Machine-learning estimates, not calculations

At the estimated HSE06 level, a nearest-neighbor pair of Ti on the O site and C replacing a Ti atom in rutile TiO2 [P42/mnm] (remark: shallow levels aren't counted) shows a ε(0/-1) measured down from the conduction band edge of 0.25 eV.